Estimates, from a fitted model

# ML-estimated band gap [electronvolts]; ML-estimated enthalpy of formation from the elements [eV/atom]; ML-estimated Debye temperature [K]; ML-estimated room-temperature thermal conductivity [W/(cm K)]
Ge0.51Sn0.49O2 (space group #136) is 3.97, -1.97, 630, 0.38
AgGa3K2S6 is 2.75, -1.05, 240, 0.010
Hg2TlAlS4 is 2.21, -0.59, 150, 0.0053
TaAg3Se4 is 2.26, -0.45, 140, 0.010
Na2CeGeO4 is 2.83, -2.56, 410, 0.026
Ag8SiSe6 argyrodite (space group #31) is 1.09, -0.23, 150, 0.0025
CuNiO2 is 1.72, -1.05, 440, 0.11
Be3As2 is 1.33, -0.28, 500, 0.16
cobalt tetraphosphide (CoP4) is 0.25, -0.41, 630, 0.19
Bi0.08Sb1.92Se3 is 1.06, -0.25, 180, 0.0079
Bi2Sb2PbO9 is 2.84, -1.47, 330, 0.018
BaPdF5 is 2.40, -2.66, 260, 0.015
Cs2P4ZnO12 is 7.00, -2.47, 310, 0.013
Ga2CaSnS6 is 2.60, -1.11, 260, 0.013
CeSb1.18Ir0.82 is 0.20, -1.02, 240, 0.023
Sb0.2Bi0.8SI is 1.62, -0.39, 140, 0.0065
PrCd2AgSe2S2 is 1.59, -1.09, 210, 0.009
Cs3Nb9(ReO8)4 is 1.83, -2.47, 370, 0.020
H2CuCl2O is 2.74, -0.89, 260, 0.020
Y3AuO6 is 2.73, -3.05, 410, 0.034
Ba2As0.5Bi1.5Se5 is 0.97, -1.19, 190, 0.0046
Ca3As2 is 1.56, -1.28, 300, 0.028
Tl0.04Ag0.96In3Se5 is 1.19, -0.55, 180, 0.012
Sr1.724H2.447Cl0.95O0.05 is 3.55, -1.31, 330, 0.022